Approximate values from a learned model for real and hypothetical materials (not simulated directly)

We ran ML-r²SCAN on BaZnBi₂ (Cmcm) and found that its electrical resistivity at 300 K is 44.9 μΩ·cm.